## AlGeO6Sb in No. 102
ML-r2SCAN results
electronic contribution to the dielectric constant from r2SCAN: 3.80

## LaZn2In2 in P4/mbm
ML-r2SCAN results
enthalpy of formation: -0.38 eV/atom

## Fm-3m Ag(100) on P63mc AlN(0001)A, fit 2
ML-r2SCAN+rVV10 results
remark: this method failed a lab check
ideal work of separation: 1.65 J/m^2

## MgNSc3 in No. 187, neutral N-site vacancy, N-rich
ML-r2SCAN results
formation energy E_f: 4.66 eV